Machine-learning estimates, not calculations

At the estimated r²SCAN+rVV10 level, Al(001) on YSi(111) (CrB structure) (remark: this method has passed no lab check, and failed one on pairs that react) shows an interfacial cleavage energy of 1.9 J/m².
According to estimated r²SCAN+rVV10, Pnma SnSe(100) on Fdd2 PtF4(010) has a work of separation (WoS) of 1 J/m².
According to estimated r²SCAN+rVV10, P-6m2 WC(10-11) on P42/mnm IrO2(100) has a work of separation (WoS) of 4.2 J/m².
According to estimated r²SCAN+rVV10, P-3m1 CaCd2P2(10-11) on Ibam SiSe2(010) has a work of separation (WoS) of 0.3 J/m².
According to estimated r²SCAN+rVV10, I4/mmm MoSi2(001) on Im-3m V(110) has a work of separation (WoS) of 4.7 J/m².
According to estimated r²SCAN+rVV10, Ru<sub>2</sub>Si (001)/Ru (10-11) has a work of separation (WoS) of 4.9 J/m².
According to estimated r²SCAN+rVV10, the interface between Ba (110) and OsO<sub>2</sub> (101) (rutile type) (remark: this method has passed no lab check, and failed one on pairs that react) has an interfacial cleavage energy of 2.4 J/m².
At the estimated r²SCAN+rVV10 level, HoHg (110)/Sr<sub>3</sub>BiN (110) (remark: this method failed a lab check: work of separation) shows a work of separation (WoS) of 1.3 J/m².
At the estimated r²SCAN+rVV10 level, Ra (110)/LuRh<sub>2</sub> (110) shows a work of separation (WoS) of 2.1 J/m².
At the estimated r²SCAN+rVV10 level, Sc(0001) on Ga-ended Ti2GaC(0001) (211 MAX structure) (remark: this method has passed no lab check, and failed one on pairs that react) shows an interfacial cleavage energy of 3.4 J/m².
According to estimated r²SCAN+rVV10, Ti<sub>4</sub>O<sub>5</sub> (001)/RbBr (100) (remark: this method failed a lab check: work of separation) has a work of separation (WoS) of 0.6 J/m².
At the estimated r²SCAN+rVV10 level, bcc W (110)/ZrRh<sub>3</sub> (110) shows a work of separation (WoS) of 5.4 J/m².
At the estimated r²SCAN+rVV10 level, Rh (111)/CuInSe<sub>2</sub> (101) (remark: this method failed a lab check: work of separation) shows a work of separation (WoS) of 2.1 J/m².
At the estimated r²SCAN+rVV10 level, ScPd<sub>3</sub> (100)/InGaSb<sub>2</sub> (001) [zincblende (100)] (remark: this method failed a lab check: work of separation) shows a work of separation (WoS) of 2.3 J/m².
At the estimated r²SCAN+rVV10 level, TaSe<sub>3</sub> (10-1)/W<sub>2</sub>C (101) shows a work of separation (WoS) of 1.9 J/m².
According to estimated r²SCAN+rVV10, P63/mmc Ti2AlN(10-10) on P63/mcm Ti5Si3(10-11) has a work of separation (WoS) of 2.5 J/m².